{"compound": "amorphous La56Si24Al20 oxide", "method": "ML-DFT (r2SCAN)", "remark": "a learned potential made the glass", "formation energy [eV/atom]": -3.45}
{"compound": "amorphous Si70Al18Y12 oxynitride with 26% N", "method": "ML-DFT (r2SCAN)", "remark": "a learned potential made the glass", "formation energy [eV/atom]": -2.50}